All values below are estimates from a machine-learned model of what the named method would give, not calculations or measurements. Some random noise has been added.

Estimated defect-pair binding energy for the first-neighbour pair formed by the Cu-on-Si substitution and Sb occupying one Si site in SiGe, ordered as zinc blende (the real alloy is random) (remark: all defects neutral) (ML-HSE06): about 1.6 eV.
Checked the ML-HSE06 complex binding energy (sum of the two neutral formation energies minus that of the neutral pair) for one Ga atom in place of a host La atom immediately neighbouring the V_O defect in hexagonal La2O3 and got about 0.7 eV.
The value we adopt for the ML-r2SCAN segregation energy (final minus initial energy as the dopant leaves the semiconductor interior for the best interface site) of the Pd_i defect at the plane of contact between WSi2 and Ge(001) (remark: an idealized interface) is -1.82 eV.
The short answer is that the ML-r2SCAN interface segregation energy for the ScNiGa2/Si(001) interface with the W_i defect (remark: an idealized interface) is about -2.1 eV.
The ML-HSE06 data give the association energy (energy released on pairing, with all species neutral) for the nearest-neighbour pair of the Fe_i defect and Se on the Si sublattice in silicon as 1.00 eV.
With exchange and correlation described by ML-HSE06, the pair binding energy (energy of the isolated neutral defects minus that of the neutral pair) for one S atom in an interstitial position as a nearest neighbour of the Ta_i defect in wurtzite BeO is 5.6 eV.
The ML-HSE06 result for the pair stabilization energy (energy saved by combining two neutral defects into a neutral complex) of HfZrO4 (Pc) containing substitutional Cd on the Zr site and the V_Zr defect as nearest neighbours is 0.3 eV.
Next is the Ti-on-Mo substitution as a nearest neighbour of Ni substituting for Mo in bulk 2H-MoS2, where ML-HSE06 puts the neutral complex binding energy at about 0.7 eV.
Question: For anatase TiO2 with interstitial B sitting right next to an interstitial Cl atom, what is the binding energy (cost of moving the two defects far apart, all species neutral) in ML-HSE06? Answer: about 4.3 eV.
